Values estimated by a neural network for possibly hypothetical materials (not simulated directly)

With ML-r2SCAN+rVV10, we obtain for Cs$_5$NaAl$_3$Sb$_2$As$_3$ (Ibam) a m$_e$* along c of 0.60 m₀. With ML-r2SCAN+rVV10, we obtain for SrBeCd4Pb3S9 (I-4) a m$_e$* along c of 0.75 m₀. Calculations on Y3MgAlSe7 (P1) with ML-r2SCAN+rVV10 yield a m$_e$* along c of 0.94 m₀. With ML-r2SCAN meta-GGA, we obtain for Tb$_2$H$_4$Te (P3$_1$21) a m$_e$* along c of 0.63 m₀. With ML-r2SCAN+rVV10, we obtain for InS (P63/mmc) a m$_e$* along c of 0.179 m₀. With ML-r2SCAN meta-GGA, we obtain for KGaAsH (P3m1) a m$_e$* along c of 0.40 m₀. Calculations on Ga$_3$TcGeRu$_3$O$_{13}$ (C2/c) with ML-r2SCAN meta-GGA yield a m$_e$* along c of 6.9 m₀. Calculations on AlZn$_{10}$GaMo$_3$O$_{22}$ (P1) with ML-r2SCAN+U yield a m$_e$* along c of 3.1 m₀. Calculations on Na3La2CuS9 (Pc) with ML-r2SCAN+rVV10 yield a m$_e$* along c of 2.50 m₀. With ML-r2SCAN+U, we obtain for MnSnF$_6$ (R$\bar{3}$) a m$_e$* along c of 0.60 m₀. With ML-r2SCAN meta-GGA, we obtain for Ba$_2$BiLaGe$_2$O$_9$ (Cmmm) a m$_e$* along c of 0.56 m₀. Calculations on K$_2$Mg$_3$SnAs$_4$ (C222) with ML-r2SCAN+rVV10 yield a m$_e$* along c of 0.266 m₀. Calculations on Te4PdPtS5O5 (P42/nbc) with ML-r2SCAN+U yield a m$_e$* along c of 0.94 m₀. With ML-r2SCAN+rVV10, we obtain for MnO4 (I-42m) a m$_e$* along c of 18.4 m₀. Calculations on Ni$_3$Ti$_2$O$_5$(OH)$_4$ (P31m) with ML-r2SCAN+U+rVV10 yield a m$_e$* along c of 11.6 m₀. Calculations on Ni2CoO2(LaO3) (Pbam) with ML-r2SCAN+U yield a m$_e$* along c of 1.60 m₀. With ML-r2SCAN+rVV10, we obtain for C$_{10}$H$_{13}$I$_2$N (Fdd2) a m$_e$* along c of 4.3 m₀. Calculations on K$_{24}$Rb$_{16}$As$_6$P$_4$S$_5$ (Immm) with ML-r2SCAN+rVV10 yield a m$_e$* along c of 0.284 m₀. Calculations on AgHg$_2$GaTe$_4$ (I$\bar{4}$2m) with ML-r2SCAN+rVV10 yield a m$_e$* along c of 0.049 m₀. Calculations on Rb$_2$CuAuO$_4$ (Amm2) with ML-r2SCAN meta-GGA yield a m$_e$* along c of 3.3 m₀. Calculations on B$_{10}$H$_8$Cl$_2$CdN$_2$ (P1) with ML-r2SCAN+rVV10 yield a m$_e$* along c of 1.69 m₀. With ML-r2SCAN+rVV10, we obtain for RbLi2VTe4 (I-42m) a m$_e$* along c of 1.27 m₀. With ML-r2SCAN meta-GGA, we obtain for Ra$_3$WO$_5$Cl$_2$ (Cmcm) a m$_e$* along c of 1.99 m₀. Calculations on Na3Sr6InSb6 (P63mc) with ML-r2SCAN+rVV10 yield a m$_e$* along c of 0.34 m₀.